Task: estimate the ML-r2SCAN+rVV10 result for the monoclinic BiIn2As3Se9(101) surface [#12].
Answer: specific surface energy 0.3 J m-2

Q: What does ML-r2SCAN+rVV10 give for the cubic SbSe(211) surface [#225]?
A: The WF is 4.5 eV.

Task: estimate the ML-HSE06 on a learned potential's paths result for Ca vacancy hopping in orthorhombic CaRb2SiO4 [#29] (ion charge: 1, path: the easiest).
Answer: diffusion energy barrier 1.2 eV

Q: What does ML-r2SCAN meta-GGA give for a single silicon impurity atom in cubic Zn [#225]?
A: The enthalpy of dissolution of the solute from its elemental form is 0.9 eV.